Rough figures, taken from calculations and perturbed at random

zinc-blende GaAs [F-43m], Cu_Ga-N_As pair by approximate HSE06 -> charge-neutral pair binding energy 0.74 eV
α-Al2O3, Zn_Al-V_O complex by approximate HSE06 -> energy released by the reaction Zn_Al(-1) + v_O(+2) → Zn_Al–v_O(+1) 0.98 eV